ML estimates for possibly hypothetical materials (not calculations):

Compound & Symmetry & Functional & G [GPa] \\
\hline
MgTi4N2S & P-6m2 & ML-r²SCAN & 97 \\